compound; functional; remark; hole barrier from the first layer into the second [eV]
InGaAs (In fraction 0.5)/InAlAs (In fraction 0.25) interface, (001) orientation, at the in-plane lattice constant of GaAs; ML-HSE06+SOC; this method failed a lab check; 0.5
indium arsenide/Zn0.375Cd0.625Se0.9375Te0.0625 interface, (001) orientation, at the in-plane lattice constant of GaAs0.1875Sb0.8125; ML-HSE06+SOC; this method failed a lab check; 0.7
aluminum antimonide/In0.75Al0.25As0.75P0.25 interface, (110) orientation, at the in-plane lattice constant of InP; ML-HSE06+SOC; this method failed a lab check; 0.7
In0.75Al0.25As0.1875P0.8125/CdMgSe (Cd fraction 0.3125) interface, (110) orientation, at the in-plane lattice constant of AlAs0.45P0.55; ML-HSE06+SOC; this method failed a lab check; 1.0
SiGe (Ge fraction 0.90625)/InGaAs (In fraction 0.25) interface, (001) orientation, at the in-plane lattice constant of InP; ML-HSE06+SOC; this method failed a lab check; 0.5
cadmium selenide/In0.1875Al0.5Ga0.3125P interface, (001) orientation, at the in-plane lattice constant of Zn0.375Cd0.25Mg0.375Se; ML-HSE06+SOC; this method failed a lab check; -0.3
GaP0.25Sb0.75/In0.4375Al0.5625As0.875Sb0.125 on AlAs0.25Sb0.75(110); ML-HSE06+SOC; this method failed a lab check; 0.6
AlAsP (P fraction 0.375)/aluminum phosphide interface, (110) orientation, at the in-plane lattice constant of Ge; ML-HSE06+SOC; this method failed a lab check; 0.2
AlGaP (Al fraction 0.5625)/InGaP (In fraction 0.625) interface, (001) orientation, at the in-plane lattice constant of GaAs; ML-HSE06+SOC; this method failed a lab check; -0.2
In0.3125Ga0.6875As0.125Sb0.875/InAlSb (In fraction 0.0625) interface, (001) orientation, at the in-plane lattice constant of In0.125Al0.875Sb; ML-HSE06+SOC; this method failed a lab check; 0.4
Al0.5Ga0.5As0.5Sb0.5/GaAsP (P fraction 0.0625) interface, (001) orientation, at the in-plane lattice constant of In0.5Al0.5As; ML-HSE06+SOC; this method failed a lab check; 0.0
In0.1875Al0.375Ga0.4375P/GaAsP (P fraction 0.75) interface, (001) orientation, at the in-plane lattice constant of GaAs; ML-HSE06+SOC; this method failed a lab check; -0.4
InGaP (In fraction 0.25)/In0.1875Al0.8125As0.25Sb0.75 interface, (001) orientation, at the in-plane lattice constant of InP; ML-HSE06+SOC; this method failed a lab check; -0.5
In0.25Al0.125Ga0.625N/InAlN (In fraction 0.25) interface, (10−10) orientation, at the in-plane lattice constant of Al0.5Ga0.5N; ML-HSE06+SOC; this method failed a lab check; 0.4
AlAsSb (Sb fraction 0.375)/In0.9375Al0.0625As0.4375Sb0.5625 interface, (001) orientation, at the in-plane lattice constant of InP; ML-HSE06+SOC; this method failed a lab check; -0.8
GaAsP (P fraction 0.625)/AlGaP (Al fraction 0.9375) interface, (001) orientation, at the in-plane lattice constant of GaP; ML-HSE06+SOC; this method failed a lab check; 0.9